All results below come from a machine-learned surrogate that estimates what the named method would give; none is a calculation or measurement. Some random noise has been added.

ML-HSE06 puts the pairwise binding energy for a pair of adjacent defects in BAs (F-43m) comprising one C atom in place of a host As atom and a vacancy left by a missing As atom (remark: all defects neutral) at 0.7 eV.
The binding energy (separated minus paired, all defects neutral) obtained with ML-HSE06 for zinc-blende ZnS with a single C interstitial sitting right next to Cl occupying one S site is 1.94 eV.
Applied to the first-neighbour pair formed by the Ga_B substitutional defect and O at an interstitial site in BAs (F-43m), ML-HSE06 gives the defect binding energy (pair and separate parts all uncharged, positive means bound) as 0.38 eV.
For one As atom in place of a host O atom in the first coordination shell of the Ni-on-Mg substitution in rock-salt MgO, the pairing energy (isolated neutral defects minus neutral pair, positive if bound) expected from ML-HSE06 is 5.0 eV.
Entry for Zr at a site normally held by La adjacent to a single In atom replacing La in hexagonal La2O3: ML-HSE06 binding energy (cost of moving the two defects far apart, all species neutral) = 0.7 eV.
We consider an extra Ni atom on the monolayer next to Bi at a site normally held by Mo in monolayer MoTe2, for which the ML-HSE06 pairing energy (isolated neutral defects minus neutral pair, positive if bound) is 1.8 eV.
Q: What is the ML-HSE06 pair stabilization energy (energy saved by combining two neutral defects into a neutral complex) for the nearest-neighbour configuration of the Zr interstitial and the Zn-on-In substitution in In2O3 (Ia-3)? A: about 3.45 eV.
If ML-HSE06 is used for tetragonal SrTiO3 with one La atom in place of a host Ti atom sitting right next to Ca occupying one Ti site, the resulting neutral-pair binding energy (positive when the pair is more stable than its separate neutral parts) is -0.99 eV.
Entry for substitutional Zn on the Sc site as a nearest neighbour of one Bi atom in place of a host O atom in Sc2O3 (Ia-3): ML-HSE06 pair binding energy (energy of the isolated neutral defects minus that of the neutral pair) = 2.66 eV.
The defect-pair binding energy for a vacancy on the Al sublattice in rhombohedral LaAlO3 after capturing an extra Ru atom between lattice sites (remark: all defects neutral), according to ML-HSE06, is 9.2 eV.
ML-HSE06 pair binding energy (energy of the isolated neutral defects minus that of the neutral pair) for one Zn atom in place of a host Mo atom as a nearest neighbour of an adsorbed Ag atom in monolayer MoS2: 1.9 eV.
The ML-HSE06 number for the pair binding energy (neutral charge states, negative if unbound) of WS2 (P63/mmc) with Mo at a site normally held by W sitting right next to an extra F atom between lattice sites is about 0.8 eV.
